Ag (space group P6₃/mmc), dilute Sc impurity / ML-r2SCAN / ΔH_sol (elemental solute reference): -0.44 eV
SrYAgSe2S (space group Cmcm) / ML-r2SCAN and r2SCAN+rVV10 / ε_s: 15.6
Gd₁₁Y₅O₂₄ (space group C2) / ML-HSE06 / ion-clamped dielectric constant: 3.66
Mg₂NI (space group Pnma) / ML-r2SCAN (remark: without LO-TO splitting) / maximum zone-center phonon frequency (no LO-TO splitting): 663 cm-1